Estimated by a model fitted to DFT

| Compound | Symmetry | System | Functional | Migration barrier [eV] |
|---|---|---|---|---|
| 3C-SiC | F-43m | Sn interstitial migration, neutral | estimated r2SCAN meta-GGA | 2.12 |